{"formula": "AlAs (110)/CaP (10-10)", "xc": "ML-r2SCAN+rVV10", "remark": "this method failed a lab check", "work of separation [J/m²]": 1.19}